Estimated by a model fitted to DFT

zinc-blende ZnS, Mg_Zn substitutional defect directly beside the Ni interstitial by estimated HSE06 (remark: shallow levels aren't counted) -> transition level above valence band (+2/+1) 0.69 eV
α-quartz SiO2 (P3221), nearest-neighbor pair of P substituting for Si and Ag on the Si site by ML-HSE06 (remark: shallow levels aren't counted) -> -1/-2 level, VBM-referenced 3.59 eV